CaGaAlSe₄ in I-4 by ML-r²SCAN → frequency of the most intense IR-active phonon 317 cm⁻¹
MnSiAg₂Ge₃Bi₂Te₁₀ in P2₁ by ML-r2SCAN+rVV10 and r2SCAN → frequency of the most intense IR-active phonon 240 cm⁻¹
Ba2Sr3Ti2Al2N8 in P-1 by ML-r²SCAN → frequency of the most intense IR-active phonon 630 cm⁻¹
SrIrSbO₆ in P312 by ML-r2SCAN and HSE06 → frequency of the most intense IR-active phonon 466 cm⁻¹
NaGaSe₂S₂ in C2 by ML-r2SCAN and HSE06 → frequency of the most intense IR-active phonon 300 cm⁻¹
copper metasilicate (CuSiO₃) in P4/mbm by ML-r²SCAN → frequency of the most intense IR-active phonon 944 cm⁻¹
AgMg₂AlTe₄ in I-42m by ML-r2SCAN+rVV10 and r2SCAN → frequency of the most intense IR-active phonon 289 cm⁻¹
Ba₄P₂O in I4/mmm by ML-r²SCAN → frequency of the most intense IR-active phonon 166 cm⁻¹
ordered GaSb₀.₁₂₅As₀.₈₇₅ in F-43m by ML-r²SCAN → frequency of the most intense IR-active phonon 244 cm⁻¹
Ho₅Re₂O₁₂ in C2/m by ML-PBEsol+U → frequency of the most intense IR-active phonon 387 cm⁻¹
TlV₃Sn₁₅O₂₆ in P-1 by ML-r²SCAN → frequency of the most intense IR-active phonon 478 cm⁻¹
HgB₂Se₄ in P-62c by ML-r²SCAN → frequency of the most intense IR-active phonon 625 cm⁻¹